Surrogate-model predictions

cubic BAs, first-neighbour pair formed by substitutional Zr on the B site and K on the B sublattice / surrogate HSE06 / binding energy when E_F lies at the conduction band's bottom: 0.86 eV
InGaZnO4 [P2/m], Ca on In's site next to Na on In's site, an ordered alloy / ML-predicted HSE06 / binding energy (positive if they attract) (Fermi level at mid-gap): -0.68 eV
monoclinic HfO2, In_Hf-K_i complex / ML-HSE06 / binding energy (positive if they attract) (Fermi level at the conduction band's bottom): 0.5 eV
zinc-blende InP, Zn on In's site next to interstitial Mn / ML-HSE06 / binding energy of the complex formed via Zn_In(-1) + Mn_i(+1) → Zn_In–Mn_i(0): 0.65 eV
zinc-blende ZnS, nearest-neighbour configuration of Sr at a site normally held by Zn and the Mg-on-Zn substitution / ML-HSE06 / binding energy (positive if they attract) (between neutral defects): 0.02 eV
CuAu-I ordered InGaAs2, substitutional Cl on the As site and the Al-on-In substitution on neighbouring sites, an ordered alloy / ML-estimated HSE06 / binding energy (positive if they attract) (between neutral defects): 0.18 eV
monoclinic ZrO2 [P21/c], substitutional N on the O site and an extra Cr atom between lattice sites side by side / estimated HSE06 / binding energy (positive if they attract) (N_O(+5) + Cr_i(+3) → N_O–Cr_i(+8)): -1.91 eV
wurtzite AlN, Y-on-Al substitution with Sn on the Al sublattice as its nearest neighbour / ML-predicted HSE06 / binding energy for all-neutral constituents: 0.18 eV
α-quartz SiO2, complex of substitutional Sr on the Si sublattice and a Zr_Si substitution / ML-HSE06 / binding energy (positive if they attract) (Sr_Si(+2) + Zr_Si(0) → Sr_Si–Zr_Si(+2)): 0.71 eV
4H-SiC, extra O atom between lattice sites and the Cu interstitial side by side / estimated HSE06 / binding energy (positive if they attract) (Cu_i(+1) + O_i(0) → Cu_i–O_i(+1)): 0.85 eV
germanium, In_Ge-Ni_i complex / ML-predicted HSE06 / binding energy (positive if they attract) (In_Ge(-1) + Ni_i(0) → In_Ge–Ni_i(-1)): 0.08 eV
zinc-blende GaP [F-43m], Zn_Ga substitutional defect and interstitial F on neighbouring sites / ML-estimated HSE06 / pair binding energy (Zn_Ga(-1) + F_i(-1) → Zn_Ga–F_i(-2)): -0.37 eV
zinc-blende GaAs [F-43m], complex of interstitial Mn and interstitial Ni / estimated HSE06 / stabilization energy of the pair in Mn_i(+2) + Ni_i(0) → Mn_i–Ni_i(+2): 0.25 eV
Hf0.5Zr0.5O2 in hafnia's polar orthorhombic form, with Hf and Zr in alternate (001) planes, nearest-neighbour configuration of substitutional W on the Zr site and the Zr monovacancy / ML-predicted HSE06 / complex binding energy with E_F at the host's own trapped hole's level: 0.22 eV
bixbyite In2O3, C in place of one In atom paired with Li at an In site / ML-predicted HSE06 / binding energy, neutral complex from neutral partners: 3.07 eV
β-Ga2O3, Si substituting for Ga with Si substituting for Ga as its nearest neighbour / ML-HSE06 / pair binding energy for a Fermi level at mid-gap: -0.3 eV
wurtzite GaN [P63mc], B_Ga-Sb_Ga pair / surrogate HSE06 / charge-neutral pair binding energy: 0.23 eV
cubic diamond (C), Be_C substitution paired with substitutional Te on the C sublattice / ML-estimated HSE06 / complex binding energy for total charge -1: 3.7 eV
β-Si3N4, Ca on Si's site next to O on N's site / estimated HSE06 / binding energy for Ca_Si(-2) + O_N(+1) → Ca_Si–O_N(-1): 2.88 eV
wurtzite ZnO [P63mc], C on Zn's site next to S on O's site / ML-estimated HSE06 / E_B (neutral): 1.13 eV
α-SnO [P4/nmm], substitutional Nb on the Sn site directly beside Zr at a site normally held by Sn / surrogate HSE06 / binding energy in the neutral charge state: 0.01 eV
bixbyite Sc2O3, Al occupying one Sc site next to one Li atom in an interstitial position / ML-estimated HSE06 / fixed-charge binding energy for Al_Sc(0) + Li_i(0) → Al_Sc–Li_i(0): 0.67 eV
zinc-blende SiGe, Ga at a Si site next to a Li atom at an interstitial site, an ordered alloy / ML-predicted HSE06 / binding energy associated with Ga_Si(-1) + Li_i(+1) → Ga_Si–Li_i(0): 0.43 eV
α-Al2O3, C_Al-Mn_i complex / estimated HSE06 / reaction energy gain for C_Al(+1) + Mn_i(+3) → C_Al–Mn_i(+4): 0.9 eV
alpha-quartz GeO2 [P3121], Mo on Ge's site next to Y on Ge's site / estimated HSE06 / defect-pair binding energy for Mo_Ge(0) + Y_Ge(-1) → Mo_Ge–Y_Ge(-1): 0.35 eV
c-Si, one F atom in an interstitial position paired with an interstitial Cl atom at nearest-neighbour distance / estimated HSE06 / binding energy evaluated at the valence band's top: 0.17 eV
zinc-blende AlAs, Cd on Al's site next to Ta on Al's site / surrogate HSE06 / binding energy of the pair in charge state -1: 0.08 eV